Please note that all values here are machine-learned estimates of the indicated method's results, not actual calculations or measurements. Some random noise has been added.

With estimated HSE06, the E_bind (neutral defects, energy released on pairing) for the Hf-Ni pair (Hfᵢ–Ni_Ge) in zinc-blende Si₀.₅Ge₀.₅ (alloy with ordered site occupancy) is about 2.91 eV.
Note that the estimated HSE06 interstitial trapping energy (energy before capture minus energy after, neutral charge states throughout) for the vacancy-centred N4V cluster in α-Ge with the W_i defect attached is 3.54 eV.
Estimated HSE06 | the complex formed by a Ti substitutional and a Fe substitutional in Si | binding energy (positive if they attract) (between neutral defects) | 1.50 eV
In this work, the incremental binding energy (separate cluster and interstitial minus the combined complex, all neutral) for one Cu atom in an interstitial position bound to a cluster of one Zn substituted next to a vacancy in diamond-cubic Ge at the estimated HSE06 level is about 3.2 eV.
The binding energy of the added interstitial obtained with estimated HSE06 for an extra Cr atom between lattice sites attached to a vacancy with two As on neighbouring lattice sites in diamond-cubic Ge (Fd-3m, #227) (remark: all defects neutral) is 3.3 eV.
For interstitial N attached to a vacancy whose nearest neighbours include one Se in silicon-I, we find the estimated HSE06 neutral-interstitial binding energy to be 4.3 eV.
This section concerns a vacancy with three S and one Be on neighbouring lattice sites in elemental silicon, whose total binding energy (neutral cluster relative to all its separate neutral parts, positive if bound) in estimated HSE06 is about 10.0 eV.
